Surrogate-model predictions

Compound  Space group  Case  Functional  Result
BN  F-43m  complex of copper on the boron site and a lutetium atom occupying a boron site  surrogate HSE06  binding energy associated with Cu_B(-2) + Lu_B(0) → Cu_B–Lu_B(-2) 0.2 eV
4H-SiC  -  C on Si's site next to Te on C's site  estimated HSE06  binding energy (positive if they attract) (C_Si(0) + Te_C(+1) → C_Si–Te_C(+1)) 1.99 eV